Estimates from a network trained on simulations (not simulated directly):

| Compound | Space group | Case | Method | Remark | Result |
|---|---|---|---|---|---|
| schafarzikite-type MgSb2O4 | - | interstitial H, in the growth regime where the defect forms most readily | ML-r2SCAN with HSE06 band edges | further charges may be stable | defect formation energy at mid-gap 0.76 eV |
| ZnBa2O3 | C2/c, No. 15 | interstitial Li | an ML model of the study of a defect (r2SCAN, against HSE06's band edges) | further charges may be stable | defect formation energy E_f (EF at midgap, most favorable chemical potentials) 0.84 eV |